At the ML-DFT-r2SCAN level, As₄BeCuSi₂ (I4̄2m) shows a vibrational Helmholtz free energy at 600 K of -107 meV/atom.

At the ML-DFT-r2SCAN level, BaYAu2 (Pmm2) shows a reflectance at a wavelength of 450 nm of 35 %.

At the ML-r²SCAN shifted to the HSE06 gap level, BaGa4O7 (Pnma) shows an E_onset (direct absorption, α = 1/μm) of 4.7 eV.

At the ML-r²SCAN0, of the electrons alone, at long wavelengths level, AuF₅Mn₂ (Cmcm) shows an optical refractive index of 1.64.

According to ML-DFT-r2SCAN, the neutral Ge vacancy (V_Ge) in Ge₃In₄O₁₂ (P1̄) (Ge-rich limit) has a change in net magnetisation of 0.0 μB.

At the ML-DFT-r2SCAN level, AlCu₆Y₆ (Immm) shows a width of the hyperbolic region of 0.00 eV.

According to ML-r²SCAN+rVV10 shifted to the HSE06 gap, CdCl₂F₂Rb₂ (I4/mmm) has an ideal solar cell efficiency for a 0.5 μm thick absorber with direct absorption only of 0 %.

According to ML-DFT-r2SCAN, Ca₅Si₆ (Cmmm) has a theoretical density of 2.5 g cm⁻³.

At the ML-DFT-r2SCAN level, Yb2Ni2P3 (C2/m) shows a solar absorptance of an opaque sample of 50 %.

At the ML-DFT-r2SCAN level, Ca₂NiSn₅Ti₁₅ (P4mm) shows a magnetic polarization J of 0.01 T.

According to ML-DFT-r2SCAN, the (120) surface of HfN₈Se₄Ti₇ (Pnnm) has a scalar surface stress ½ Tr f (positive if tensile) of 1.0 N/m.

According to ML-r²SCAN+rVV10, K2Li2ThSe4 (C2/m) has a theoretical density of 4.4 g cm⁻³.